Learned estimates of DFT results for possibly hypothetical materials (not calculations)

ML-r²SCAN predicts that a neutral Ge vacancy in TiFe6Ge4 (R-3m) (Ge-rich) has a defect formation energy without geometry optimisation of 1.97 eV.
ML-r²SCAN predicts that neutral Vac$_\text{Ge}$ in Ca$_{8}$GePd$_{5}$ (I-4) (Ge-rich) has a defect formation energy without geometry optimisation of 1.92 eV.